Cu2YTa2O7 in I4/mmm
functional: ML-r²SCAN, from the Fermi surface
mean intraband plasma frequency: 2.54 eV

Bi1 Pd2 Te1 in No. 187
functional: ML-r²SCAN+rVV10, from the Fermi surface
mean intraband plasma frequency: 5.73 eV

Cu2 Si1 Zr1 in No. 162
functional: ML-r²SCAN, from the Fermi surface
mean intraband plasma frequency: 3.01 eV

Ca1 Eu7 Rh14 Sc2 in No. 143
functional: ML-r²SCAN
intraband plasma frequency: 2.05 eV

cubic PdSe2
functional: ML-r²SCAN
intraband plasma frequency: 3.61 eV

Ir2 Ni1 Zn1 in No. 8
functional: ML-r²SCAN
intraband plasma frequency: 4.41 eV

Ba2Ca5Mg2 in P-6c2
functional: ML-r²SCAN
intraband plasma frequency: 1.91 eV

B4 Sc1 W3 in No. 25
functional: ML-r²SCAN
intraband plasma frequency: 4.46 eV

B1 Mg5 Pt6 in No. 40
functional: ML-r²SCAN
intraband plasma frequency: 4.82 eV

Bi3 Sb2 Te2 in No. 12
functional: ML-r²SCAN+rVV10
intraband plasma frequency: 3.01 eV

Al6 Mn1 Pt1 Sc2 Zr2 in No. 164
functional: ML-r²SCAN
intraband plasma frequency: 2.17 eV

P1 Pd3 Sr1 in No. 129
functional: ML-r²SCAN
intraband plasma frequency: 3.36 eV